Machine-learning estimates for possibly hypothetical materials:

With ML-r2SCAN with HSE06 band edges, we obtain for potassium replacing barium in double perovskite Ba2MoO6Zn (remark: further charges may be stable) a transition level above valence band (0/-1) of 0.68 eV.

With ML-HSE, we obtain for oxygen replacing nitrogen in cubic N12P6SZn4 in I-43m (remark: further charges may be stable) a transition level above valence band (0/-1) of 4.33 eV.

With ML-r2SCAN+rVV10 with HSE06 band edges, we obtain for H vacancy in SrCrO3·H2O in Pnma (remark: further charges may be stable) a transition level above valence band (0/-1) of 1.72 eV.

Calculations on phosphorus replacing chromium in orthorhombic chromium(VI) oxide in Ama2 with ML-r2SCAN+rVV10 with HSE06 band edges (remark: further charges may be stable) yield a transition level above valence band (0/-1) of 2.32 eV.